| Formula | Theory | Remark | Electron barrier [eV] |
|---|---|---|---|
| B₂Hf₂O₇ on top of monolayer WSe₂ | ML-r²SCAN with hybrid band edges | a learned potential made the glass; this method failed a lab check | 1.74 |